Estimated by a model fitted to DFT

C2/m ZnV2O6(001) with a Pbcn Mo2C(111) overlayer by ML-r2SCAN+rVV10 (remark: this method failed a lab check: work of separation) -> work per unit area to separate the interface into two free surfaces 2.05 J/m2
Pb(111)–MnP-structured PtSi(111) interface by ML-r2SCAN+rVV10 (remark: this method has passed no lab check, and failed one on pairs that react) -> reversible work per unit area to separate the interface into two free surfaces 1.46 J/m2
Pnma SnS(100) with a Fd-3m LuRh2(111) overlayer by ML-r2SCAN+rVV10 (remark: this method failed a lab check: work of separation) -> work per unit area to separate the interface into two free surfaces 1.85 J/m2
Pnma Pt3Ge2(101) with a P-62m TaN(10-10) overlayer by ML-r2SCAN+rVV10 -> work per unit area to separate the interface into two free surfaces 3.1 J/m2
Fm-3m Rh2P(110) on Pnma CaSnO3(100) by ML-r2SCAN+rVV10 (remark: this method failed a lab check: work of separation) -> work per unit area to separate the interface into two free surfaces 1.67 J/m2
Sn(100)–Ga2O3(0001) (corundum type) interface by ML-r2SCAN+rVV10 (remark: this method failed a lab check: a work of adhesion's change between two substrates) -> reversible work per unit area to separate the interface into two free surfaces 0.8 J/m2
Cmce Ba2PdF6(100) with an I4/mmm Sr2TiO4(001) overlayer by ML-r2SCAN+rVV10 -> work per unit area to separate the interface into two free surfaces 0.84 J/m2
P-3m1 La2O2S(0001) with a P-3m1 Zr5Te6(11-20) overlayer by ML-r2SCAN+rVV10 (remark: this method failed a lab check: work of separation) -> work per unit area to separate the interface into two free surfaces 1.32 J/m2
P-62m Pt2Ge(11-21) on Pnma ZrPtGe(101) by ML-r2SCAN+rVV10 -> work per unit area to separate the interface into two free surfaces 3.18 J/m2
P-3m1 SrMg2Sb2(0001) with an I4/mmm ZrAl3(001) overlayer by ML-r2SCAN+rVV10 (remark: this method failed a lab check: work of separation) -> work per unit area to separate the interface into two free surfaces 1.15 J/m2
P6/mmm YSi2(11-20) with an Im-3m Nb(111) overlayer by ML-r2SCAN+rVV10 -> work per unit area to separate the interface into two free surfaces 3.11 J/m2
Fm-3m Mg2Ge(110) on Cc Ga2Se3(010) by ML-r2SCAN+rVV10 -> work per unit area to separate the interface into two free surfaces 0.96 J/m2
I4/mcm W5Si3(101) on P63/mmc Ru(10-11) by ML-r2SCAN+rVV10 -> work per unit area to separate the interface into two free surfaces 5.41 J/m2
Pm-3m CoAl(110) with a Fm-3m Ag(111) overlayer by ML-r2SCAN+rVV10 -> work per unit area to separate the interface into two free surfaces 2.53 J/m2
Fm-3m LaMg3(100) on P63mc GaN(11-20) by ML-r2SCAN+rVV10 (remark: this method failed a lab check: work of separation) -> work per unit area to separate the interface into two free surfaces 2.58 J/m2
C2/m BiSe2(10-1) with a Pm-3m NiAl(110) overlayer by ML-r2SCAN+rVV10 (remark: this method failed a lab check: work of separation) -> work per unit area to separate the interface into two free surfaces 1.53 J/m2
F-43m CuI(110) with an I4/mmm Ba3In2O6(001) overlayer by ML-r2SCAN+rVV10 -> work per unit area to separate the interface into two free surfaces 0.5 J/m2
Fm-3m Ni(111) on Pm-3m BaZrO3(100) by ML-r2SCAN+rVV10 (remark: this method failed a lab check: work of separation) -> work per unit area to separate the interface into two free surfaces 1.25 J/m2
P-3m1 PdTe2(0001) with a Fm-3m Co2MnSn(111) overlayer by ML-r2SCAN+rVV10 -> work per unit area to separate the interface into two free surfaces 2.59 J/m2
I4/mcm TiSb2(110) on Cmcm CaSO4(001) by ML-r2SCAN+rVV10 (remark: this method failed a lab check: work of separation) -> work per unit area to separate the interface into two free surfaces 0.49 J/m2
P4/mbm RbAlF4(100) with a P21/m Pt6Si5(001) overlayer by ML-r2SCAN+rVV10 (remark: this method failed a lab check: work of separation) -> work per unit area to separate the interface into two free surfaces 0.38 J/m2
Pnma Pt2Ge3(100) with a P63/mmc Be(10-11) overlayer by ML-r2SCAN+rVV10 -> work per unit area to separate the interface into two free surfaces 2.88 J/m2
Pb(001)–zircon-structured ZrSiO4(101) interface by ML-r2SCAN+rVV10 (remark: this method failed a lab check: a work of adhesion's change between two substrates) -> reversible work per unit area to separate the interface into two free surfaces 0.76 J/m2
Fm-3m Li2O(111) with a P-3m1 MgO2H2(0001) overlayer by ML-r2SCAN+rVV10 -> work per unit area to separate the interface into two free surfaces 0.79 J/m2
Fddd TiGe2(010) on Fm-3m Pt(111) by ML-r2SCAN+rVV10 -> work per unit area to separate the interface into two free surfaces 3.75 J/m2
Pm-3n V3Sb(100) with a C2/m NbAs2(20-1) overlayer by ML-r2SCAN+rVV10 -> work per unit area to separate the interface into two free surfaces 3.03 J/m2
Fm-3m Cu(111) on I-42d AgGaS2(101) by ML-r2SCAN+rVV10 (remark: this method failed a lab check: work of separation) -> work per unit area to separate the interface into two free surfaces 1.52 J/m2
Cmce Ga(111) with a Fd-3m MgCu2(111) overlayer by ML-r2SCAN+rVV10 -> work per unit area to separate the interface into two free surfaces 2.6 J/m2
Re(0001)–Mn5Si3-structured Ti5Si3(10−10) interface by ML-r2SCAN+rVV10 (remark: this method has passed no lab check, and failed one on pairs that react) -> reversible work per unit area to separate the interface into two free surfaces 5.03 J/m2
P63/m Nb3Se4(10-10) with a Pm-3m TmIn3(100) overlayer by ML-r2SCAN+rVV10 -> work per unit area to separate the interface into two free surfaces 1.45 J/m2
Im-3m Cs(110) with a Fd-3m HfMo2(110) overlayer by ML-r2SCAN+rVV10 -> work per unit area to separate the interface into two free surfaces 0.94 J/m2
I4/mmm XeF2(101) with a P4/mmm Ba2Nb5O9(001) overlayer by ML-r2SCAN+rVV10 (remark: this method failed a lab check: work of separation) -> work per unit area to separate the interface into two free surfaces 4.04 J/m2